lead titanate/sodium niobate heterojunction grown on LaAl0.5Sc0.5O3(001) | an ML model of a dielectric-dependent hybrid + spin-orbit coupling (remark: this method failed a lab check) | VBO (PbTiO3 − NaNbO3) 1.2 eV
Nb6Os (C2/m, no. 12) | ML-DFT (r2SCAN) | K_0 204 GPa
strontium hafnate (001)–molybdenum(110) interface | ML-r2SCAN+rVV10 with HSE06 band edges | electron injection barrier 1.4 eV
Al6C3N2 (R-3m, no. 166), neutral vacancy on the N sublattice (V_N), N-rich | ML-DFT (r2SCAN) | defect formation energy 4.6 eV
Al2AuMg (Pm, no. 6) | ML-DFT (r2SCAN) | K_0 89 GPa
Ba3SrHf4O12 (I4mm), Ba migration by the vacancy mechanism, charge: 2, path: the easiest | ML-r2SCAN on a learned potential's paths | migration barrier E_m 4.1 eV
BiCaFe2 (C2/m, no. 12) | ML-r2SCAN+rVV10 | K_0 53 GPa
P31c germanium nitride (10-10)/P6_3/m Ba4Ta2O9(0001) interface | ML-r2SCAN+rVV10 (remark: this method failed a lab check) | ideal work of separation 1.6 J/m²
Al4CdSSb4 (R3m, no. 160) | ML-G0W0 with spin-orbit coupling | estimated energy band gap 1.4 eV
Ag2CrF8 (C2), F and Ag on each other's sites, charge: 0 | ML-DFT (r2SCAN) | antisite pair formation energy (nearby sites) 1.9 eV
Ni2Sn2Ti (P-3m1, no. 164), (0001) slab | ML-DFT (r2SCAN) | specific surface energy 0.7 J/m²
Pnma CaSnO3(010) on P21/m ZrS3(001) | ML-r2SCAN+rVV10 with HSE06 band edges | VBO (CaSnO3 − ZrS3) -0.1 eV
BaCaLaNbO6 (P-1, no. 2) | ML-hybrid DFT (HSE06) | estimated energy band gap 4.9 eV
h-N3W2, (20-21) slab | ML-RPBE | hydrogen adsorption energy calculated with the RPBE functional -1.3 eV
Bi2In2Sr (Cmcm, no. 63), (021) slab | ML-r2SCAN+rVV10 | electron work function 3.9 eV
(Ga,In)O_x-inserted amorphous SiO2/HfO2 (inserted cations: 75% Ga, 25% In) | ML-DFT (r2SCAN) (remark: a learned potential made the glass; this method failed a lab check; the HfO2 is largely crystalline) | threshold-voltage change (ΔV_TH) 0.05 V